Estimated by a model fitted to DFT

| Compound | Case | Method | Result |
|---|---|---|---|
| B3 AlAs | 1NN complex of a vacancy on the Al sublattice with one Mg atom in place of a host Al atom | estimated HSE06 | neutral binding energy 0.67 eV |
| 4H-SiC | Zn on the Si sublattice directly beside a single Au atom replacing C | ML-estimated HSE06 | binding energy (positive if they attract) (Au_C(+1) + Zn_Si(0) → Au_C–Zn_Si(+1)) 2.52 eV |